Compound & Space group & System & Theory & Remark & Result \\
\hline
Sc8Ti20Ge9N21 & Pmmn & neutral N vacancy, N-rich & ML-DFT (r2SCAN) & - & energy of formation 2.41 eV \\
Ca4 S1 Se4 Sn1 & P6322, no. 182 & point defect V_S & ML-r²SCAN with HSE06 band edges & further charges may be stable & (0/−1) level relative to the valence band maximum 1.57 eV \\
PdCu on GaAs(110) & - & - & ML-DFT (r2SCAN) & - & interfacial energy 0.17 J/m^2 \\
TeIrO4 & Cmmm & - & ML-DFT (r2SCAN) & - & shear modulus of elasticity 72 GPa \\
Ga3 In1 N4 & P-43m, no. 215 & pair of Ga_In and In_Ga antisite defects, charge: 0 & ML-DFT (r2SCAN) & - & formation energy of a close antisite pair -0.34 eV \\
interface of Zn0.625Mg0.375O with Mg0.0625Cd0.1875Zn0.75O, (0001) orientation, at the in-plane lattice constant of GaN & - & - & ML-HSE06 with spin–orbit coupling & this method failed a lab check & conduction band lineup (Mg0.0625Cd0.1875Zn0.75O measured from Mg0.375Zn0.625O) -0.89 eV \\
Pt3Os on amorphous SiO2 & - & - & ML-DFT (r2SCAN) & a learned potential made the glass & work per unit area to separate the interface without relaxation 0.43 J/m^2 \\
Mg2 O12 S3 Tl2 & P213, no. 198 & - & ML-hybrid DFT (HSE06) & - & static dielectric constant 11.1 \\
Ce1 Hf3 O8 & P1, no. 1 & point defect Y_Hf, in the growth limit that most favours this defect & ML-r²SCAN with HSE06 band edges & further charges may be stable & ΔHf (EF = E_VBM + Eg/2) 0.84 eV \\
Ag1 Cl8 H2 Ru1 & P-1, no. 2 & - & ML-r²SCAN+rVV10 & - & electron effective mass 4.7 m0 \\
Ag4CoSi2O7 & Cc & (010) surface & ML-DFT (r2SCAN) & - & VBM depth below vacuum 5.50 eV \\
CoSnS3 & C2/m & - & ML-PBEsol+U & - & static dielectric constant 13.8 \\
C14H22Cu3O16S2 & P-1 & - & ML-hybrid DFT (HSE06) & - & estimated band-gap energy 3.51 eV \\
Y2FeSi2 & P4/mbm & - & ML-DFT (r2SCAN) & - & Drude plasma energy ħΩ_p 1.76 eV \\
Fe1 Ni1(101) slab & Pmma, no. 51 & - & ML-DFT (r2SCAN) & - & work function φ 4.58 eV \\
ZrPt3 on N-terminated diamond(111) & - & - & ML-DFT (r2SCAN) & - & interfacial energy 4.82 J/m^2 \\
amorphous Sb0.35N0.34C0.21H0.1 (ρ = 2.905 g/cm³) & - & - & ML-r²SCAN+rVV10 & a learned potential made the glass & formation energy per atom 0.12 eV/atom \\
Zr2Ta2Mn4CoW & Pc & (10-1) surface & ML-DFT (r2SCAN) & - & surface energy 2.50 J/m^2 \\
SrCo3Ir9O5 & I41/amd & Co and Sr on each other's sites, charge: 0 & ML-DFT (r2SCAN) & - & formation energy of a close antisite pair 4.06 eV \\
amorphous Hf0.68Si0.24Zr0.08Ox & - & - & ML-r²SCAN with HSE06's shift & a learned potential made the glass; this method failed a lab check & estimated Tauc gap energy ET 5.59 eV \\
RuPt3 & R-3m & - & ML-DFT (PBEsol) & - & electron-phonon resistivity at 300 K 12.6 micro-ohm cm \\
Pd1 Si1 Ti1(210) slab & Pnma, no. 62 & - & ML-RPBE & - & E_ads of CO (RPBE) -1.16 eV \\
K2V2Se3S3 & Pm-3 & - & ML-hybrid DFT (HSE06) & - & estimated band-gap energy 1.42 eV \\
Cu3SO4 & Fm-3m & - & ML-DFT (r2SCAN) & - & K0 118 GPa \\
crystalline V3HfN4 in contact with HfO2, interfacial oxygen 4.5 nm⁻² & - & - & ML-DFT (r2SCAN) & a learned potential made the glass & work per unit area to separate the interface without relaxation 3.90 J/m^2 \\
Cs2Ra2BaO4 & R-3m & - & ML-HSEsol & - & formation energy -1.97 eV/atom \\
SnTa2O6 & C2/c & F on O's site, in the growth that favours it most & ML-r²SCAN with HSE06 band edges & further charges may be stable & ΔHf (EF = E_VBM + Eg/2) 0.29 eV \\
Hf2 Se3 Te9 Zn4 Zr6(0001) slab & P-3m1, no. 164 & - & ML-DFT (r2SCAN) & - & surface energy 0.08 J/m^2 \\
HfRu(110) [Pm-3m]/K3P(0001) [P63/mmc] interface & - & - & ML-r²SCAN+rVV10 & this method failed a lab check & work of separation 0.85 J/m^2 \\
Mg2SnGeAs4 & I-4 & Sb on Sn's site & ML-hybrid DFT (HSE06) & further charges may be stable & (0/−1) level relative to the valence band maximum 1.56 eV \\
ML α-In2Se3 (octahedral In down) contacted by Nb(100) & - & - & ML-r²SCAN+rVV10 & - & energy per unit area to separate the interface into unrelaxed slabs 6.03 J/m^2 \\
Be2 Mo1(0001) slab & P63/mmc, no. 194 & - & ML-DFT (LDA) & - & work function φ 4.77 eV \\